Surrogate-model predictions

Calculations on tetragonal SnF₄(001) covered by rhombohedral PdCoO₂(011̄2) with surrogate r²SCAN+rVV10 (remark: this method failed a lab check: work of separation) yield a work of separation W_sep of 0.53 J/m2. With surrogate r²SCAN+rVV10, we obtain for Ca(111) in contact with RhSi(110) (remark: this method has passed no lab check, and failed one on pairs that react) a work of separation W_sep of 2.56 J/m2. Calculations on hexagonal PtSn(101̄1) covered by orthorhombic SrSn(010) with surrogate r²SCAN+rVV10 yield a work of separation W_sep of 1.73 J/m2. With surrogate r²SCAN+rVV10, we obtain for rhombohedral ZnPtF₆(011̄2) covered by CsCl-type YAg(110) (remark: this method failed a lab check: work of separation) a work of separation W_sep of 5.61 J/m2. With surrogate r²SCAN+rVV10, we obtain for I4/mmm TaNi2(110) on Pm-3n V3Sb(111) a work of separation W_sep of 4.01 J/m2. Calculations on cubic Ir₃Ge₇(110) covered by CsCl-type HoMg(100) with surrogate r²SCAN+rVV10 yield a work of separation W_sep of 3.3 J/m2. With surrogate r²SCAN+rVV10, we obtain for hexagonal LiPd(0001) covered by tetragonal Ir₃Si(110) a work of separation W_sep of 3.62 J/m2. Calculations on tetragonal Nb₅Ge₃(110) covered by orthorhombic CaAg(010) with surrogate r²SCAN+rVV10 yield a work of separation W_sep of 2.11 J/m2. Calculations on cubic ScAuSn(110) covered by cubic KBr(100) with surrogate r²SCAN+rVV10 yield a work of separation W_sep of 0.45 J/m2. Calculations on hexagonal Zr₃Al₃C₅(0001) covered by orthorhombic ZrPtGe(001) with surrogate r²SCAN+rVV10 yield a work of separation W_sep of 3.04 J/m2. With surrogate r²SCAN+rVV10, we obtain for monoclinic In₆S₇(001) covered by cubic YH₂(111) (remark: this method failed a lab check: work of separation) a work of separation W_sep of 1.51 J/m2. With surrogate r²SCAN+rVV10, we obtain for body-centered cubic Mo(110) covered by orthorhombic TiGe₂(010) a work of separation W_sep of 3.77 J/m2. Calculations on monoclinic PaOBr₃(101̄) covered by cubic Cs₂TeBr₆(100) with surrogate r²SCAN+rVV10 yield a work of separation W_sep of 0.2 J/m2. With surrogate r²SCAN+rVV10, we obtain for tetragonal HfH₂(101) covered by orthorhombic Pd₃S(001) a work of separation W_sep of 2.59 J/m2. Calculations on corundum-type Cr₂O₃(0001) covered by L12-ordered CuAu₃(111) with surrogate r²SCAN+rVV10 (remark: this method failed a lab check: work of separation) yield a work of separation W_sep of 1.44 J/m2. Calculations on rhombohedral KLaS₂(101̄4) covered by tetragonal V₃B₂(201) with surrogate r²SCAN+rVV10 (remark: this method failed a lab check: work of separation) yield a work of separation W_sep of 1.44 J/m2. Calculations on Pm-3m TbZn(100) on P42/mnm MoO2(001) with surrogate r²SCAN+rVV10 yield a work of separation W_sep of 4.04 J/m2. With surrogate r²SCAN+rVV10, we obtain for tetragonal MnF₂(110) covered by tetragonal GeO₂(101) a work of separation W_sep of 1.06 J/m2. Calculations on rhombohedral PdCoO₂(011̄5) covered by cubic YSb(100) with surrogate r²SCAN+rVV10 yield a work of separation W_sep of 2.22 J/m2. Calculations on Im-3m Nb(110) on Pm-3m BaSnO3(110) with surrogate r²SCAN+rVV10 (remark: this method failed a lab check: work of separation) yield a work of separation W_sep of 3.35 J/m2. Calculations on orthorhombic MgGeN₂(010) covered by L12 NbRh₃(110) with surrogate r²SCAN+rVV10 (remark: this method failed a lab check: work of separation) yield a work of separation W_sep of 2.8 J/m2. Calculations on B2 PrHg(100) covered by orthorhombic NiSi(111) with surrogate r²SCAN+rVV10 yield a work of separation W_sep of 3.19 J/m2. Calculations on B1 NdSb(100) covered by bcc Cr(100) with surrogate r²SCAN+rVV10 yield a work of separation W_sep of 1.75 J/m2. Calculations on rhombohedral NaErS₂(0001) covered by cubic LaTe(100) with surrogate r²SCAN+rVV10 (remark: this method failed a lab check: work of separation) yield a work of separation W_sep of 0.74 J/m2. Calculations on chalcopyrite AgAlTe₂(110) covered by trigonal Te(101̄0) with surrogate r²SCAN+rVV10 yield a work of separation W_sep of 0.4 J/m2. With surrogate r²SCAN+rVV10, we obtain for W5Si3-type V₅Si₃(100) covered by rock-salt ThGe(100) a work of separation W_sep of 3.03 J/m2. Calculations on zinc-blende BN(110) covered by FeB-type ZrGe(001) with surrogate r²SCAN+rVV10 (remark: this method failed a lab check: work of separation) yield a work of separation W_sep of 1.32 J/m2. Calculations on Pd(001) in contact with MgF₂(100) with surrogate r²SCAN+rVV10 (remark: this method failed a lab check: a work of adhesion's change between two substrates) yield a work of separation W_sep of 0.45 J/m2. With surrogate r²SCAN+rVV10, we obtain for R-3m Bi(0001) on Pm-3m ScAl3(110) a work of separation W_sep of 1.16 J/m2. Calculations on monoclinic Nb₂O₅(100) covered by monoclinic TaTe₂(201̄) with surrogate r²SCAN+rVV10 (remark: this method failed a lab check: work of separation) yield a work of separation W_sep of 0.31 J/m2. Calculations on NaCl-type InTe(111) covered by face-centered cubic Pt(100) with surrogate r²SCAN+rVV10 yield a work of separation W_sep of 2.89 J/m2. With surrogate r²SCAN+rVV10, we obtain for trigonal GeO₂(101̄1) covered by cubic Fe(110) (remark: this method failed a lab check: work of separation) a work of separation W_sep of 2.08 J/m2.